Surrogate-model predictions

compound & theory & W$_{sep}$ [J m-2] \\
\hline
orthorhombic Ti$_{6}$Ge$_{5}$(011) deposited on hexagonal Hf$_{5}$Ge$_{3}$(10$\bar{1}$1) & estimated r2SCAN+rVV10 & 3.4 \\